orthorhombic In₂RhCa (space group Cmcm) / ML-r2SCAN meta-GGA / plasma frequency ωp: 4.59 eV
tetragonal SnPd₆Zr (space group P4/mmm) / ML-r2SCAN meta-GGA / plasma frequency ωp: 2.78 eV
Ir8GaSi2 (space group C2/m) / ML-r2SCAN meta-GGA / plasma frequency ωp: 3.14 eV
orthorhombic Ir₂RhZr₃ (space group Immm) / ML-r2SCAN meta-GGA / plasma frequency ωp: 4.36 eV
tetragonal RhRuVHf (space group P4mm) / ML-r2SCAN meta-GGA / plasma frequency ωp: 3.59 eV
monoclinic CoEu₂Se₄ (space group C2/m) / ML-r2SCAN+U / plasma frequency ωp: 1.50 eV
monoclinic TiV₂Ge₈W (space group C2) / ML-r2SCAN, from the Fermi surface / directionally averaged Drude plasma energy: 2.74 eV
cubic AuGa₇Mn₃Y₂ (space group Fm-3m) / ML-r2SCAN meta-GGA / plasma frequency ωp: 3.10 eV